Surrogate-model predictions

We ran ML-estimated DFT-HSE06 on P_O-Nb_Hf in HfO2 [Pca21] (remark: shallow levels aren't counted) and found that its (4+/2+) level relative to the valence band maximum is 2.22 eV. When N_Si-B_C in 4H-SiC is calculated with ML-estimated DFT-HSE06 (remark: shallow levels aren't counted), the (0/-) level relative to the valence band maximum is 2.71 eV. When a vacancy of O next to interstitial H in α-quartz SiO2 [P3221] is calculated with surrogate DFT-HSE06, the pairing energy (E_F at the CBM, > 0 is attractive) is 0.14 eV. We ran ML-DFT-HSE06 on Mg on Al's site next to interstitial N in wurtzite AlN [P63mc] and found that its pairing energy (Mg_Al^× + N_i^• → (Mg_Al–N_i)^•, > 0 is attractive) is 1.46 eV.